Surrogate-model predictions

We ran surrogate HSE on Beᵢ–Nᵢ in wurtzite GaN and found that its pairing energy for (Beᵢ–Nᵢ)⁺ formed from Beᵢ²⁺ + Nᵢ⁻ (isolated defects minus complex) is 2.66 eV.
When Ga on Al's site next to Te on O's site in α-Al2O3 (space group R-3c) is calculated with surrogate HSE (remark: shallow levels aren't counted), the (+/0) level relative to the valence band maximum is 2.09 eV.